Formula  Symmetry  Functional  Result
BiF5Ge  No. 1  ML-r2SCAN meta-GGA  electronic part of the polarisability (α_el) 10.5 Å³ per formula unit
Ru2Y  No. 71  ML-r2SCAN meta-GGA  universal elastic anisotropy index 0.55
F10KNaOW2  No. 163  ML-PBEsol+U  sum of infrared (IR) band intensities 3506 km/mol
LaNbO4  No. 15  ML-r2SCAN meta-GGA  Fröhlich α (holes) 4.4
CeCdSb2S2Br5Cl4  Cm  ML-r²SCAN+rVV10  electron effective mass along the c axis 6.1 m_e
C12H10O16Tb2  No. 2  ML-r²SCAN+rVV10 shifted to the HSE06 gap  birefringence at a wavelength of 589 nm 0.234
Ba3NbNiO9Ta  No. 164  ML-r²SCAN+U  mean atomic volume 13.7 Å3/atom
Mn2Ni9V  No. 123  ML-r2SCAN meta-GGA  spin polarization of the current 16 %